Machine-learning estimates, not calculations

Crystal; Symmetry; Case; Functional; Remark; Result
zincblende ZnTe; -; carbon at the tellurium position adjacent to lithium at the zinc position; ML-HSE; -; pair binding energy (isolated defects minus complex) for (C_{Te}-Li_{Zn})′ from C_{Te}× + Li_{Zn}′ 0.43 eV
ZrHfO4; Pc; nitrogen at the oxygen position adjacent to interstitial iron, an ordered alloy; surrogate HSE; shallow levels aren't counted; (3-/-) CTL above the VBM 5.4 eV
MgO; Fm-3m; C on O's site next to Na on Mg's site; surrogate HSE; shallow levels aren't counted; (2-/-) CTL below the CBM 2.4 eV
Si2N2O; Cmc21; Sc on Si's site next to a vacancy of N; estimated HSE; shallow levels aren't counted; (0/2+) CTL above the VBM 1 eV